Machine-learning estimates, not calculations

formula	method	remark	W_sep [J/m²]
P4/nmm SrHBr(001) covered by Pm-3m MgPd(100)	surrogate r2SCAN+rVV10	this method failed a lab check: work of separation	0.6
CuPd(110) on Sr-ended SrMoO3(001) (cubic perovskite structure)	surrogate r2SCAN+rVV10	this method has passed no lab check, and failed one on pairs that react	1.53
Fm-3m LaN(100) covered by Fm-3m HfN(100)	surrogate r2SCAN+rVV10	this method failed a lab check: work of separation	1.97
R-3m NaInS2(10-14) covered by P-43m Cu3TaS4(110)	surrogate r2SCAN+rVV10	-	0.67
Fm-3m Cu(111) on Pm-3n Nb3Pt(111)	surrogate r2SCAN+rVV10	-	3.64
R-3c AlF3(0001) covered by P6_3/mmc Ta2AlC(0001)	surrogate r2SCAN+rVV10	this method failed a lab check: work of separation	1.39
F-43m InSb(111)A covered by Fd-3m YPt2(111)	surrogate r2SCAN+rVV10	this method failed a lab check: work of separation	2.18
P6/mmm TiB2(0001) covered by P6_3/mcm Zr5Ge3(0001)	surrogate r2SCAN+rVV10	-	4.75
P6_3/mmc Hf2S(0001) covered by P4_2/mnm Ti2N(110)	surrogate r2SCAN+rVV10	-	3.73
I4_1md NbP(101) covered by Cmcm ScGe2(021)	surrogate r2SCAN+rVV10	-	2.68
R-3m Sb(0001) covered by P6_3/mcm Zr5Al3C(0001)	surrogate r2SCAN+rVV10	-	1.83
I4_1/amd Sn(110) covered by P4/mmm NbRu(110)	surrogate r2SCAN+rVV10	-	2.99
Pbam Ru5Si3(100) covered by Fm-3m Pt(100)	surrogate r2SCAN+rVV10	-	4.67
P6_3mc InN(11-20) covered by Pnma MoGe2(001)	surrogate r2SCAN+rVV10	this method failed a lab check: work of separation	2.48
P4_2/mnm MnF2(100) covered by P-6m2 TaN(10-11)	surrogate r2SCAN+rVV10	this method failed a lab check: work of separation	2.25
R-3c GaBO3(10-11) covered by P-3m1 MgBr2(0001)	surrogate r2SCAN+rVV10	-	0.24